Compound, Theory, Result
cubic ZnRh₂O₄ (100) on top of cubic Cu₂O (111), ML-r²SCAN+rVV10 with HSE06 band edges, valence band offset (ZnRh₂O₄ relative to Cu₂O) -0.4 eV
"P-3m1 MgCl2(0001) on Fd-3m C(110), fit 2", ML-r²SCAN+rVV10 with HSE06 band edges, valence band offset (MgCl₂ relative to C) -2.2 eV
cubic K₂S (111) on top of rhombohedral CaCO₃ (0001), ML-r²SCAN+rVV10 with HSE06 band edges, valence band offset (K₂S relative to CaCO₃) 2.4 eV
"tetragonal Ba₃In₂O₆ (001) on top of orthorhombic LaAsTe (100), coincidence cell 3", ML-r²SCAN+rVV10 with HSE06 band edges, valence band offset (Ba₃In₂O₆ relative to LaAsTe) -2.5 eV
cubic CaF₂ (111) on top of trigonal HfS₂ (0001), ML-r²SCAN+rVV10 with HSE06 band edges, valence band offset (CaF₂ relative to HfS₂) -2.7 eV
"Fm-3m CaF2(111) on R-3m RbLaO2(0001), fit 3", ML-r²SCAN+rVV10 with HSE06 band edges, valence band offset (CaF₂ relative to RbLaO₂) -7.0 eV
trigonal InSiTe₃ (0001) on top of rhombohedral CsGeI₃ (11-20), ML-r²SCAN+rVV10 with HSE06 band edges, valence band offset (InSiTe₃ relative to CsGeI₃) -0.2 eV
cubic Rb₂S (111) on top of cubic K₃OI (100), ML-r²SCAN+rVV10 with HSE06 band edges, valence band offset (Rb₂S relative to K₃OI) -0.7 eV
cubic Ge (100) on top of tetragonal BaWO₄ (112), ML-r²SCAN+rVV10 with HSE06 band edges, valence band offset (Ge relative to BaWO₄) 4.8 eV
tetragonal CaZnF₄ (001) on top of cubic GaP (100), ML-r²SCAN+rVV10 with HSE06 band edges, valence band offset (CaZnF₄ relative to GaP) -5.7 eV
cubic MgSe (100) on top of trigonal SnS₂ (0001), ML-r²SCAN+rVV10 with HSE06 band edges, valence band offset (MgSe relative to SnS₂) 1.8 eV
"cubic NaF (100) on top of cubic SrTiO₃ (110), coincidence cell 2", ML-r²SCAN+rVV10 with HSE06 band edges, valence band offset (NaF relative to SrTiO₃) -2.8 eV
tetragonal ZnF₂ (100) on top of cubic NaCl (100), ML-r²SCAN+rVV10 with HSE06 band edges, valence band offset (ZnF₂ relative to NaCl) -1.6 eV
orthorhombic TiP₂S₆ (100) on top of cubic Cu₃TaS₄ (100), ML-r²SCAN+rVV10 with HSE06 band edges, valence band offset (TiP₂S₆ relative to Cu₃TaS₄) -1.3 eV
rhombohedral LaCuO₂ (01-12) on top of orthorhombic Ag₂SO₄ (011), ML-r²SCAN+rVV10 with HSE06 band edges, valence band offset (LaCuO₂ relative to Ag₂SO₄) 0.9 eV
rhombohedral IrF₃ (01-12) on top of hexagonal AlN (11-20), ML-r²SCAN+rVV10 with HSE06 band edges, valence band offset (IrF₃ relative to AlN) 1.0 eV
"Cmc21 Ca3Ti2O7(100) on R-3m Ba2PCl(0001), fit 2", ML-r²SCAN+rVV10 with HSE06 band edges, valence band offset (Ca₃Ti₂O₇ relative to Ba₂PCl) -1.6 eV
monoclinic HfS₃ (001) on top of cubic CdSe (110), ML-r²SCAN+rVV10 with HSE06 band edges, valence band offset (HfS₃ relative to CdSe) -0.6 eV
Pnnm InS(010) on F-43m CdSe(110), ML-r²SCAN+rVV10 with HSE06 band edges, valence band offset (InS relative to CdSe) 0.1 eV
"tetragonal CuInTe₂ (110) on top of tetragonal ZnF₂ (100), coincidence cell 4", ML-r²SCAN+rVV10 with HSE06 band edges, valence band offset (CuInTe₂ relative to ZnF₂) 4.7 eV
tetragonal TeO₂ (110) on top of orthorhombic OsSb₂ (010), ML-r²SCAN+rVV10 with HSE06 band edges, valence band offset (TeO₂ relative to OsSb₂) -1.4 eV
cubic CaF₂ (111) on top of orthorhombic GaO₂H (100), ML-r²SCAN+rVV10 with HSE06 band edges, valence band offset (CaF₂ relative to GaO₂H) -1.7 eV
"hexagonal PbI₂ (0001) [4H polytype] on top of cubic GaAs (110), coincidence cell 2", ML-r²SCAN+rVV10 with HSE06 band edges, valence band offset (PbI₂ relative to GaAs) -1.5 eV
"P41212 SiO2(001) on P212121 ZnO2H2(101), fit 2", ML-r²SCAN+rVV10 with HSE06 band edges, valence band offset (SiO₂ relative to ZnO₂H₂) -0.9 eV